Output of a DFT surrogate for materials that may not exist

We ran ML-r2SCAN+rVV10 on a (100)-oriented ZrScO₃F surface [No. 14] and found that its ionization potential (IP) is 7.39 eV.
When a (011̄1)-oriented Zr₃BN₅ surface [No. 143] is calculated with ML-DFT-r2SCAN, the ionization potential (IP) is 4.79 eV.
When CdNi₃O₄ [No. 31] is calculated with ML-DFT-r2SCAN, the hole effective mass is 2.56 m_e.
We ran ML-r2SCAN+rVV10 on Sn₂PaNa₃Te₆ [No. 12] and found that its heat of formation is -0.85 eV atom⁻¹.